Estimated by a model fitted to DFT

{"formula": "Na2HgO2 (001)/InSb (100) stack", "xc": "ML-predicted r2SCAN+rVV10", "work of separation [J/m2]": 0.49}
{"formula": "Ti3AlN (110)/CsAu (110) stack", "xc": "ML-predicted r2SCAN+rVV10", "remark": "this method failed a lab check: work of separation", "work of separation [J/m2]": 1.64}
{"formula": "ScSi (010)/ScVO4 (110) stack", "xc": "ML-predicted r2SCAN+rVV10", "remark": "this method failed a lab check: work of separation", "work of separation [J/m2]": 1.42}
{"formula": "Pcca BiGaO3(100) on Fdd2 PtF4(010)", "xc": "ML-predicted r2SCAN+rVV10", "work of separation [J/m2]": 1.06}
{"formula": "Mo2GaC (0001)/V2O5 (001) stack", "xc": "ML-predicted r2SCAN+rVV10", "remark": "this method failed a lab check: work of separation", "work of separation [J/m2]": 2.35}
{"formula": "Pt2Si (101)/RbYS2 (0001) stack", "xc": "ML-predicted r2SCAN+rVV10", "remark": "this method failed a lab check: work of separation", "work of separation [J/m2]": 0.43}
{"formula": "LaH2 (110)/Ca3WO6 (001) stack", "xc": "ML-predicted r2SCAN+rVV10", "remark": "this method failed a lab check: work of separation", "work of separation [J/m2]": 1.25}
{"formula": "Cmcm VB(111) on Fm-3m PrH2(110)", "xc": "ML-predicted r2SCAN+rVV10", "work of separation [J/m2]": 2.11}
{"formula": "Ar (100)/KCl (100) stack", "xc": "ML-predicted r2SCAN+rVV10", "work of separation [J/m2]": 0.06}
{"formula": "PrMg2 (111)/cubic GaN (111)A stack", "xc": "ML-predicted r2SCAN+rVV10", "remark": "this method failed a lab check: work of separation", "work of separation [J/m2]": 3.5}
{"formula": "TaS2 (0001)/Ga (001) stack", "xc": "ML-predicted r2SCAN+rVV10", "work of separation [J/m2]": 0.85}
{"formula": "R-3m Sb2Te3(0001) on Pmna PdP2O6(210)", "xc": "ML-predicted r2SCAN+rVV10", "work of separation [J/m2]": 0.6}
{"formula": "Cmcm HfGe2(001) on Cmcm CaTi2O4(001)", "xc": "ML-predicted r2SCAN+rVV10", "work of separation [J/m2]": 1.31}
{"formula": "film of Cu3Au (111) on HfSi2 (111) (C49 type)", "xc": "ML-predicted r2SCAN+rVV10", "remark": "this method has passed no lab check, and failed one on pairs that react", "work of separation [J/m2]": 2.67}
{"formula": "Mg3Sb2 (10-11)/hexagonal BN (0001) stack", "xc": "ML-predicted r2SCAN+rVV10", "work of separation [J/m2]": 0.29}
{"formula": "film of Ca (111) on ThO2 (111) (fluorite type)", "xc": "ML-predicted r2SCAN+rVV10", "remark": "this method failed a lab check: a work of adhesion's change between two substrates", "work of separation [J/m2]": 0.98}